Estimates, from a fitted model

For each compound: ML-estimated band gap [electron volts]; ML-estimated volume per atom [Å³]; ML-estimated bulk modulus B [gigapascals]; ML-estimated linear thermal expansion coefficient [ppm/°C]
CdAsClO2 (I4/mmm) 3.6, 17.23, 47.5, 15.9
Cs2Sr5Sb4 (cesium strontium antimonide) 1.3, 42.4, 21.7, 20.4
NdNbSe4 (neodymium niobium selenide) 1.0, 24.5, 67, 11.8
ZnBr4Pb 3.9, 31.2, 18.4, 25.0
Ga0.09Ge0.91Cu0.55S2 1.9, 20.8, 43.9, 10.6
MgH8C2Se0.25S1.75N2O4 4.7, 12.40, 15.7, 22.5
Ba3Ge(AsSe4)2 1.4, 29.3, 30.1, 17.0
MgZnCd2S4 3.2, 22.9, 64, 5.3
Gd0.5Ca1.5Pb intermetallic 0.28, 30.9, 40.7, 15.9
orthorhombic Rb3Bi2Cl9 (rubidium bismuth chloride) (Pnma, no. 62) 3.0, 31.7, 15.6, 33.4
Ca2ZnPb2S6O 2.0, 22.7, 48.5, 14.7
Zn0.38Hg0.62Se (zinc mercury selenide) 0.63, 26.1, 56, 5.4
In0.03SSi0.97 1.6, 22.5, 28.5, 9.9
Li2SeWO6 4.4, 12.17, 46.4, 23.4
Pb0.9Sn0.1S (lead tin sulfide) 0.51, 26.0, 50, 21.1
Mg0.16Mn0.84SiN2 3.7, 10.97, 184, 4.9
Ti0.85In0.15Se2 (titanium indium selenide) 0.16, 22.4, 40.7, 15.5
HfV0.02Ge0.98O4 5.2, 10.32, 241, 4.9
CsLaV0.6Nb1.4O7 3.1, 15.96, 62, 11.3
Li2SrSnTe4 (lithium strontium tin telluride) 1.1, 30.6, 24.5, 21.2
Cs2SeBr0.2Cl5.8 2.8, 30.2, 13.3, 43.5
CsSn0.2Ge0.8Cl3 3.1, 32.3, 14.8, 28.8
Li3AsSe3 2.2, 21.3, 24.3, 25.0
Tl3AsO4 3.0, 20.0, 20.0, 25.9
ErCr0.03V1.97BiO8 2.6, 13.61, 114, 6.2
Ba1.9Sr0.1NdNbO6 3.9, 15.68, 131, 7.9
Cs2As8Se3 1.4, 30.5, 15.6, 25.9
MoSe2Cl8 2.0, 27.1, 10.0, 31.8
La0.94Tm0.06H3 (lanthanum thulium hydride) 1.9, 11.06, 69, 14.9
ZnAgS2 (zinc silver sulfide) 2.2, 20.7, 63, 7.5
Cs2SBr6 2.2, 33.8, 13.5, 41.8
Si0.75Sn0.25Ga2PbSe6 2.0, 26.0, 34.1, 10.5